Values estimated by a neural network for real and hypothetical materials (not simulated directly).

When Ge2Nb3V2 (space group R3m, No. 160) is calculated with ML-r²SCAN, the imaginary part of the dielectric function at 633 nm is 28.
When MgW2 (space group I4/mmm) is calculated with ML-r²SCAN, the imaginary part of the dielectric function at 633 nm is 26.
When AuBi24Sb4 (space group P-31m, No. 162) is calculated with ML-r2SCAN+rVV10, the imaginary part of the dielectric function at 633 nm is 31.
When Ga3Mg4N8Ti (space group R-3m, No. 166) is calculated with ML-r²SCAN, the imaginary part of the dielectric function at 633 nm is 1.
We ran ML-r²SCAN on Mg2RhY (space group R-3m, No. 166) and found that its imaginary part of the dielectric function at 633 nm is 14.
We ran ML-r²SCAN on BaC2Cr2Ru3Zn2 (space group P4/mmm, No. 123) and found that its imaginary part of the dielectric function at 633 nm is 20.
We ran ML-r²SCAN on AgCuIn2 (space group R3m, No. 160) and found that its imaginary part of the dielectric function at 633 nm is 21.
We ran ML-r²SCAN on TaGa (space group Cmmm) and found that its imaginary part of the dielectric function at 633 nm is 21.
We ran ML-r²SCAN on LaRhSi2 (space group Cmcm, No. 63) and found that its imaginary part of the dielectric function at 633 nm is 13.
When Ca3Ge4Pt4 (space group Immm, No. 71) is calculated with ML-r²SCAN, the imaginary part of the dielectric function at 633 nm is 12.
When YbSi11 (space group I41/amd) is calculated with ML-r²SCAN, the imaginary part of the dielectric function at 633 nm is 13.
When IrSc6Tc5 (space group P2/m, No. 10) is calculated with ML-r²SCAN, the imaginary part of the dielectric function at 633 nm is 11.